Throughout this document, values are a machine-learned model's estimates of what the named functional would produce, not calculations or measurements. Some random noise has been added.

We consider Hf at an interstitial site in the first coordination shell of one Hf atom in an interstitial position in SiGe, ordered as zinc blende (the real alloy is random), for which the estimated HSE06 pair stabilization energy (energy saved by combining two neutral defects into a neutral complex) is 1.90 eV.
This section concerns SiGe with Ta on the Si sublattice sitting right next to the V_Si defect, whose binding energy (neutral pair relative to its separate neutral parts, positive if bound) in estimated HSE06 is about 3.0 eV.
Estimated HSE06 | interstitial Ti attached to the vacancy-dopant cluster Si4V in germanium | capture energy (drop in energy on adding one neutral interstitial to the neutral cluster) | about 3.61 eV
Estimated neutral binding energy (referenced to the two isolated neutral defects, positive if pairing is favoured) for an extra Cr atom between lattice sites directly beside Ag on the Si sublattice in silicon (estimated HSE06): 1.9 eV.
In the estimated HSE06 description of hafnon, HfSiO4 containing the C_O substitutional defect and the Ti interstitial as nearest neighbours (remark: all defects neutral), the pair binding energy is 6.79 eV.
The estimated r2SCAN+rVV10 data give the work of adhesion (energy per area to part the interface into relaxed surfaces, leaving the impurity where the energy is lower) for NiAl(110)/γ-LiAlO2-type LiAlO2(100) with 0.59 ML of F between film and substrate (remark: this method failed a lab check: a work of adhesion's change between two substrates) as 0.73 J/m².
For a system consisting of a complex of a single P atom replacing O and an empty O lattice site at nearest-neighbour separation in θ-Al2O3, the estimated HSE06 pair binding strength (energy by which the neutral pair lies below its separate neutral constituents) is 3.3 eV.
The binding energy obtained with estimated HSE06 for Sc on the Ge sublattice as a nearest neighbour of N at an interstitial site in SiGe (F-43m) (remark: all defects neutral) is 2.16 eV.
The estimated r2SCAN interfacial segregation energy for the O interstitial at the interface that Ge(001) forms with amorphous Ga2O3 (remark: an idealized interface; a learned potential made the glass) is -2.26 eV.
If estimated HSE06 is used for a defect pair in SiGe, ordered as zinc blende (the real alloy is random) with a single Ag interstitial next to one In atom in place of a host Si atom, the resulting pair binding strength (energy by which the neutral pair lies below its separate neutral constituents) is about 1.2 eV.
System: an extra Al atom between lattice sites trapped by a cluster of one Sn substituted next to a vacancy in Ge (Fd-3m); functional: estimated HSE06; capture energy (drop in energy on adding one neutral interstitial to the neutral cluster): 4.7 eV.
The value we adopt for the estimated HSE06 binding energy (cost of moving the two defects far apart, all species neutral) of one Mn atom in an interstitial position immediately neighbouring a single Na atom replacing Si in 3C-SiC is 3.4 eV.
The neutral-pair binding energy for the nearest-neighbour configuration of the B interstitial and the Hf-on-Si substitution in SiGe, ordered as zinc blende (the real alloy is random), according to estimated HSE06, is about 1.3 eV.
Entry for Cu(111) on ZrO2-ended cubic perovskite-type BaZrO3(001) with 1.9 atoms/nm² of O between them (remark: this method failed a lab check: a work of adhesion's change between two substrates): estimated r2SCAN+rVV10 film-substrate work of separation (including relaxation, with the impurity remaining on the surface where it is more stable) = 1.37 J/m².
Our estimated r2SCAN estimate of the work of separation (relaxed, with the impurity staying on whichever surface gives the lower energy) for an interface holding 7.7 atoms/nm² of S between Ag(111) and Ca-ended orthorhombic perovskite-type CaTiO3(010) (remark: not checked against measurements) is about 0.7 J/m2.
Our estimated HSE06 estimate of the binding energy (cost of moving the two defects far apart, all species neutral) for substitutional F on the Ge site with an extra Zn atom between lattice sites as its nearest neighbour in SiGe (F-43m) is 3.5 eV.
The estimated HSE06 result for the defect-pair binding energy of the nearest-neighbour pair of the Se_O substitutional defect and substitutional Ge on the Zr site in monoclinic ZrO2 (remark: all defects neutral) is about 1.83 eV.
At the estimated r2SCAN level, the segregation energy (energy change on moving the dopant from inside the semiconductor to its most stable interface site) for the Ag_i defect at the buried interface of La (fcc)-covered Si(001) (remark: an idealized interface) is about -2.24 eV.
